| Compound | Symmetry | Functional | Result |
|---|---|---|---|
| Li2PdCl6 | P-31m | ML-r2SCAN+rVV10 | in-plane (ab) hole effective mass 4.0 mₑ |
| tetragonal PtGaSbO6 | P4_2nm, #102 | ML-r2SCAN shifted to the HSE06 gap | predicted optical absorption onset relative to E_g 0.618 eV |
| orthorhombic Sn2Cu4Sc2O5 | Pnma, #62 | ML-r2SCAN+rVV10 | cohesive energy 5.31 eV per atom |
| HgCTe | Pmma | ML-r2SCAN+rVV10 | total DOS at the Fermi energy 0.147 per eV per atom |
| NaMnRu2O6 | P-1 | ML-r2SCAN shifted to the HSE06 gap | direct optical absorption coefficient α at λ = 589 nm 20.5 per μm |
| orthorhombic IrBiFeNaO7 | Cmmm, #65 | ML-r²SCAN | magnetic ordering temperature in the mean-field approximation 388 K |
| rhombohedral PdBi2SrO6 | R3, #146 | ML-HSE06 | predicted E_g^dir 2.32 eV |
| triclinic C18H20Ag2O12 | P-1, #2 | ML-r2SCAN+rVV10 | C11 35 GPa |